Machine-learning estimates, not calculations

With surrogate HSE06, we obtain for the (F<sub>O</sub>–C<sub>i</sub>) defect complex in baddeleyite (ZrO<sub>2</sub>) a binding energy E<sub>b</sub> (F<sub>O</sub><sup>+</sup> + C<sub>i</sub><sup>2-</sup> → (F<sub>O</sub>–C<sub>i</sub>)<sup>-</sup>, energy released on pairing) of 0.79 eV.
With ML-predicted HSE06, we obtain for the (Mg<sub>Ge</sub>–Zn<sub>Si</sub>) defect complex in zincblende SiGe (alloy in an ordered configuration) a binding energy E<sub>b</sub> (neutral pair from neutral constituents, energy released on pairing) of 1.07 eV.
Calculations on the (Al<sub>Hf</sub>–Br<sub>O</sub>) defect complex in monoclinic HfO<sub>2</sub> with ML-predicted HSE06 yield a binding energy E<sub>b</sub> (Al<sub>Hf</sub><sup>-</sup> + Br<sub>O</sub><sup>3+</sup> → (Al<sub>Hf</sub>–Br<sub>O</sub>)<sup>2+</sup>, energy released on pairing) of 2.38 eV.
Calculations on the (Mo<sub>Ga</sub>–Te<sub>P</sub>) defect complex in GaP with ML-estimated HSE06 (remark: shallow levels aren't counted) yield an ε(+/0) − E<sub>v</sub> of 1.25 eV.
Calculations on the (Si<sub>La</sub>–Y<sub>La</sub>) defect complex in rhombohedral perovskite LaAlO<sub>3</sub> with ML-estimated HSE06 yield a binding energy E<sub>b</sub> (Si<sub>La</sub><sup>2+</sup> + Y<sub>La</sub><sup>+</sup> → (Si<sub>La</sub>–Y<sub>La</sub>)<sup>3+</sup>, energy released on pairing) of 0.03 eV.
With ML-predicted HSE06, we obtain for the (Re<sub>Al</sub>–N<sub>i</sub>) defect complex in AlN a binding energy E<sub>b</sub> (E<sub>F</sub> = E<sub>v</sub> + E<sub>g</sub>/2, energy released on pairing) of 2.27 eV.
With ML-HSE06, we obtain for substitutional Ga on the Si site adjacent to substitutional vanadium on the Si site in 4H-SiC (space group P6<sub>3</sub>mc) (remark: shallow levels aren't counted) an acceptor ionization energy (0/−) of 1.57 eV.
Calculations on the (Fe<sub>Cd</sub>–Mn<sub>i</sub>) defect complex in CdTe with estimated HSE06 (remark: shallow levels aren't counted) yield an ε(2+/+) − E<sub>v</sub> of 0.37 eV.